A fitted model's guesses for known or invented materials (not calculations):

ML-r²SCAN+rVV10 run on monoclinic MgSr5Te6 (C2/m, #12) finished: estimated SOC-corrected minimum direct gap = 2.37 eV